Crystal  Space group  Method  E_f [eV atom⁻¹]
AgBa2  Fmm2  ML-HSE06+D3  -0.14
BaSrMgSeO6  F-43m  ML-DFT-HSE06  -2.11